A fitted model's guesses for materials that may not exist

NdGa<sub>2</sub>(10-12) contact to BaO(100); ML-r2SCAN+rVV10 with HSE06 band edges (remark: this method failed a lab check; 4f levels left out); n-type barrier height 0.2 eV
VP(10-10) contact to CuAlS<sub>2</sub>(101); ML-r2SCAN+rVV10 with HSE06 band edges (remark: this method failed a lab check); n-type barrier height 1.8 eV
NiAl(110) contact to YCuS<sub>2</sub>(100), fit 2; ML-r2SCAN+rVV10 with HSE06 band edges (remark: this method failed a lab check); n-type barrier height 0.9 eV
Fm-3m Au(111) on P4/nmm AcOBr(001), fit 2; ML-r2SCAN+rVV10 with HSE06 band edges (remark: this method failed a lab check); n-type barrier height 2.3 eV